Approximate values from a learned model (not simulated directly).

We ran ML-r2SCAN+rVV10 with HSE06 band edges on rhombohedral Sb$_2$Te$_3$ (0001) on hexagonal GaN (10$\bar{1}$0), fit 2 and found that its E$_v$(Sb$_2$Te$_3$) - E$_v$(GaN) is 1.3 eV.

When orthorhombic GaO$_2$H (100) on hexagonal Li$_3$P (10$\bar{1}$1) is calculated with ML-r2SCAN+rVV10 with HSE06 band edges, the E$_v$(GaO$_2$H) - E$_v$(Li$_3$P) is -4.6 eV.

When Fm-3m CdO(100) on P4mm PbTiO3(100) is calculated with ML-r2SCAN+rVV10 with HSE06 band edges, the E$_v$(CdO) - E$_v$(PbTiO$_3$) is -0.5 eV.

When cubic ZnS (110) on orthorhombic Ba$_2$ZnSb$_2$ (010) is calculated with ML-r2SCAN+rVV10 with HSE06 band edges, the E$_v$(ZnS) - E$_v$(Ba$_2$ZnSb$_2$) is -2.1 eV.

We ran ML-r2SCAN+rVV10 with HSE06 band edges on rhombohedral CaCN$_2$ (01$\bar{1}$2) on tetragonal Ga$_2$AsP (112) [zincblende (110)] and found that its E$_v$(CaCN$_2$) - E$_v$(Ga$_2$AsP) is -2.2 eV.

We ran ML-r2SCAN+rVV10 with HSE06 band edges on I4/mmm Ba2HfS4(110) on P42/mnm MnO2(100) and found that its E$_v$(Ba$_2$HfS$_4$) - E$_v$(MnO$_2$) is 0.9 eV.

We ran ML-r2SCAN+rVV10 with HSE06 band edges on I-42d AgGaSe2(110) on P-3m1 MgAl2C2(0001) and found that its E$_v$(AgGaSe$_2$) - E$_v$(MgAl$_2$C$_2$) is -0.5 eV.

When rhombohedral NaN$_3$ (01$\bar{1}$2) on orthorhombic Zn$_2$SnO$_4$ (001) [spinel (100)] is calculated with ML-r2SCAN+rVV10 with HSE06 band edges, the E$_v$(NaN$_3$) - E$_v$(Zn$_2$SnO$_4$) is 0.0 eV.

We ran ML-r2SCAN+rVV10 with HSE06 band edges on Fm-3m KF(100) on I-42d CuGaSe2(110) and found that its E$_v$(KF) - E$_v$(CuGaSe$_2$) is -3.7 eV.

When Pn-3m Cu2O(110) on F-43m CdSe(110) is calculated with ML-r2SCAN+rVV10 with HSE06 band edges, the E$_v$(Cu$_2$O) - E$_v$(CdSe) is 0.6 eV.

When P63/mmc LiO(11-20) on I41/amd TiO2(101) is calculated with ML-r2SCAN+rVV10 with HSE06 band edges, the E$_v$(LiO) - E$_v$(TiO$_2$) is 0.7 eV.

When cubic SiGe (110) on cubic Ba$_2$MgWO$_6$ (110) is calculated with ML-r2SCAN+rVV10 with HSE06 band edges, the E$_v$(SiGe) - E$_v$(Ba$_2$MgWO$_6$) is 3.9 eV.

We ran ML-r2SCAN+rVV10 with HSE06 band edges on hexagonal InGaO$_3$ (10$\bar{1}$2) on orthorhombic RuSb$_2$ (101) and found that its E$_v$(InGaO$_3$) - E$_v$(RuSb$_2$) is -3.2 eV.

We ran ML-r2SCAN+rVV10 with HSE06 band edges on tetragonal RbAlF$_4$ (100) on trigonal SiO$_2$ (10$\bar{1}$0) and found that its E$_v$(RbAlF$_4$) - E$_v$(SiO$_2$) is -0.9 eV.

When Pnnm PtO2(100) on P-4m2 CdZnTe2(100) [zincblende (110)] is calculated with ML-r2SCAN+rVV10 with HSE06 band edges, the E$_v$(PtO$_2$) - E$_v$(CdZnTe$_2$) is -0.7 eV.

We ran ML-r2SCAN+rVV10 with HSE06 band edges on cubic KBr (100) on monoclinic HfSe$_3$ (001) and found that its E$_v$(KBr) - E$_v$(HfSe$_3$) is -1.0 eV.

We ran ML-r2SCAN+rVV10 with HSE06 band edges on skutterudite IrAs$_3$ (100) on spinel ZnRh$_2$O$_4$ (100) and found that its E$_v$(IrAs$_3$) - E$_v$(ZnRh$_2$O$_4$) is 1.8 eV.

When tetragonal CaHI (001) on monoclinic LuNbO$_4$ (010) is calculated with ML-r2SCAN+rVV10 with HSE06 band edges, the E$_v$(CaHI) - E$_v$(LuNbO$_4$) is 1.8 eV.

We ran ML-r2SCAN+rVV10 with HSE06 band edges on antifluorite K$_2$S (110) on tetragonal BaTe$_2$ (112) and found that its E$_v$(K$_2$S) - E$_v$(BaTe$_2$) is -1.7 eV.

We ran ML-r2SCAN+rVV10 with HSE06 band edges on B3 AlSb (111)B on orthorhombic BaPdS$_2$ (010) and found that its E$_v$(AlSb) - E$_v$(BaPdS$_2$) is 1.0 eV.

We ran ML-r2SCAN+rVV10 with HSE06 band edges on cubic ThO$_2$ (111) on orthorhombic Si$_2$N$_2$O (110) and found that its E$_v$(ThO$_2$) - E$_v$(Si$_2$N$_2$O) is -1.1 eV.

We ran ML-r2SCAN+rVV10 with HSE06 band edges on orthorhombic BaMgF$_4$ (010) on α-CaF$_2$ (110), fit 2 and found that its E$_v$(BaMgF$_4$) - E$_v$(CaF$_2$) is -0.5 eV.

We ran ML-r2SCAN+rVV10 with HSE06 band edges on orthorhombic YCuS$_2$ (100) on hexagonal Si$_3$N$_4$ (10$\bar{1}$0) and found that its E$_v$(YCuS$_2$) - E$_v$(Si$_3$N$_4$) is 1.0 eV.

We ran ML-r2SCAN+rVV10 with HSE06 band edges on cubic MgS (100) on tetragonal La$_2$O$_2$Te (102) and found that its E$_v$(MgS) - E$_v$(La$_2$O$_2$Te) is -1.5 eV.

We ran ML-r2SCAN+rVV10 with HSE06 band edges on cubic VFeSb (100) on cubic C (110), fit 2 and found that its E$_v$(VFeSb) - E$_v$(C) is 0.5 eV.

We ran ML-r2SCAN+rVV10 with HSE06 band edges on tetragonal BaWO$_4$ (101) on orthorhombic YF$_3$ (111), fit 2 and found that its E$_v$(BaWO$_4$) - E$_v$(YF$_3$) is 2.3 eV.

When tetragonal TlInSe$_2$ (100) on tetragonal Ga$_2$Te$_5$ (100) is calculated with ML-r2SCAN+rVV10 with HSE06 band edges, the E$_v$(TlInSe$_2$) - E$_v$(Ga$_2$Te$_5$) is 0.3 eV.

We ran ML-r2SCAN+rVV10 with HSE06 band edges on B1 MgO (100) on cubic Sc$_2$O$_3$ (110) and found that its E$_v$(MgO) - E$_v$(Sc$_2$O$_3$) is 0.1 eV.

When tetragonal LiOH (001) on monoclinic Lu$_2$WO$_6$ (001) is calculated with ML-r2SCAN+rVV10 with HSE06 band edges, the E$_v$(LiOH) - E$_v$(Lu$_2$WO$_6$) is -0.6 eV.

We ran ML-r2SCAN+rVV10 with HSE06 band edges on orthorhombic PrScO$_3$ (100) on trigonal MgBr$_2$ (0001) (remark: 4f levels left out) and found that its E$_v$(PrScO$_3$) - E$_v$(MgBr$_2$) is 1.2 eV.

When α-CaF$_2$ (110) on bixbyite Lu$_2$O$_3$ (100) is calculated with ML-r2SCAN+rVV10 with HSE06 band edges, the E$_v$(CaF$_2$) - E$_v$(Lu$_2$O$_3$) is -3.0 eV.

We ran ML-r2SCAN+rVV10 with HSE06 band edges on P-3m1 Li2CeP2(0001) on Fm-3m Li2Te(111) and found that its E$_v$(Li$_2$CeP$_2$) - E$_v$(Li$_2$Te) is 0.2 eV.